Machine-learning estimates for known or invented materials (not first-principles results).

According to ML-DFT-r2SCAN, the (113) face of Ga₂In₆Ba [P4/mmm, tetragonal] has a work function of 3.71 eV.